- In$_{0.1875}$Al$_{0.8125}$Sb–In$_{0.25}$Al$_{0.75}$As$_{0.75}$Sb$_{0.25}$ heterointerface, (001) orientation, at the in-plane lattice constant of In$_{0.125}$Ga$_{0.875}$Sb: ML-HSE06 with spin–orbit coupling (remark: this method failed a lab check) hole barrier from In$_{0.1875}$Al$_{0.8125}$Sb into In$_{0.25}$Al$_{0.75}$As$_{0.75}$Sb$_{0.25}$ 0.2 eV
- AlAs$_{0.1875}$P$_{0.8125}$–In$_{0.125}$Ga$_{0.875}$P heterointerface, (001) orientation, at the in-plane lattice constant of GaAs: ML-HSE06 with spin–orbit coupling (remark: this method failed a lab check) hole barrier from AlAs$_{0.1875}$P$_{0.8125}$ into In$_{0.125}$Ga$_{0.875}$P -0.5 eV
- Al$_{0.0625}$Ga$_{0.9375}$Sb–In$_{0.5}$Al$_{0.5}$As$_{0.5}$Sb$_{0.5}$ heterointerface, (001) orientation, at the in-plane lattice constant of AlSb: ML-HSE06 with spin–orbit coupling (remark: this method failed a lab check) hole barrier from Al$_{0.0625}$Ga$_{0.9375}$Sb into In$_{0.5}$Al$_{0.5}$As$_{0.5}$Sb$_{0.5}$ 0.5 eV
- In$_{0.375}$Ga$_{0.625}$As–In$_{0.5625}$Al$_{0.4375}$P heterointerface, (110) orientation, at the in-plane lattice constant of InP: ML-HSE06 with spin–orbit coupling (remark: this method failed a lab check) hole barrier from In$_{0.375}$Ga$_{0.625}$As into In$_{0.5625}$Al$_{0.4375}$P 0.6 eV
- GaAs$_{0.5625}$Sb$_{0.4375}$–Ge$_{0.875}$Sn$_{0.125}$ heterointerface, (110) orientation, at the in-plane lattice constant of GaAs: ML-HSE06 with spin–orbit coupling (remark: this method failed a lab check) hole barrier from GaAs$_{0.5625}$Sb$_{0.4375}$ into Ge$_{0.875}$Sn$_{0.125}$ -0.3 eV
- ZnO/Mg0.0625Cd0.0625Zn0.875O on GaN(10−10): ML-HSE06 with spin–orbit coupling (remark: this method failed a lab check) hole barrier from ZnO into Mg$_{0.0625}$Cd$_{0.0625}$Zn$_{0.875}$O 0.0 eV
- In$_{0.375}$Ga$_{0.625}$As$_{0.375}$Sb$_{0.625}$–InP$_{0.6875}$Sb$_{0.3125}$ heterointerface, (001) orientation, at the in-plane lattice constant of InP$_{0.6875}$Sb$_{0.3125}$: ML-HSE06 with spin–orbit coupling (remark: this method failed a lab check) hole barrier from In$_{0.375}$Ga$_{0.625}$As$_{0.375}$Sb$_{0.625}$ into InP$_{0.6875}$Sb$_{0.3125}$ 0.3 eV
- Si$_{0.71875}$Ge$_{0.28125}$–Zn$_{0.0625}$Cd$_{0.5625}$Mg$_{0.375}$Se heterointerface, (001) orientation, at the in-plane lattice constant of Zn$_{0.625}$Cd$_{0.375}$Se: ML-HSE06 with spin–orbit coupling (remark: this method failed a lab check) hole barrier from Si$_{0.71875}$Ge$_{0.28125}$ into Zn$_{0.0625}$Cd$_{0.5625}$Mg$_{0.375}$Se 1.2 eV
- InAs$_{0.4375}$P$_{0.5625}$–In$_{0.1875}$Al$_{0.8125}$As$_{0.5}$Sb$_{0.5}$ heterointerface, (001) orientation, at the in-plane lattice constant of AlAs$_{0.8125}$P$_{0.1875}$: ML-HSE06 with spin–orbit coupling (remark: this method failed a lab check) hole barrier from InAs$_{0.4375}$P$_{0.5625}$ into In$_{0.1875}$Al$_{0.8125}$As$_{0.5}$Sb$_{0.5}$ -0.4 eV
- In0.5Al0.375Ga0.125As/InSb on GaSb(001): ML-HSE06 with spin–orbit coupling (remark: this method failed a lab check) hole barrier from In$_{0.5}$Al$_{0.375}$Ga$_{0.125}$As into InSb -0.9 eV
- ZnSe/Zn0.75Cd0.25Te on ZnTe(110): ML-HSE06 with spin–orbit coupling (remark: this method failed a lab check) hole barrier from ZnSe into Zn$_{0.75}$Cd$_{0.25}$Te -0.6 eV
- Al0.9375Ga0.0625As0.5625P0.4375/In0.0625Ga0.9375As0.625Sb0.375 on In0.25Al0.75P(001): ML-HSE06 with spin–orbit coupling (remark: this method failed a lab check) hole barrier from Al$_{0.9375}$Ga$_{0.0625}$As$_{0.5625}$P$_{0.4375}$ into In$_{0.0625}$Ga$_{0.9375}$As$_{0.625}$Sb$_{0.375}$ -1.4 eV